Estimates, from a fitted model

compound | ML-estimated refractive index
NH4I 1.76
CrAuS4F 2.96
NaNdPdO3 2.29
MnHfI6 2.37
Ca3Y2H12O12 1.64
BaHoFeO4 2.14
Sr2La2ZnW2O12 2.13
ZrCd2O4 2.13
Ca0.35Cu0.0132Sr0.3168Ba0.32F2 1.42
BaSr2Bi2Se4F4 2.74
Rb2Cd2Ga2Se3O15 1.69
Ca2SF2 1.79
KORuN (Pbcm) 2.40
C5Se3O5 1.82
Mn0.98Fe0.01Sn0.97Sc0.0376Er0.0024B2O6 1.83
ErScO3 2.07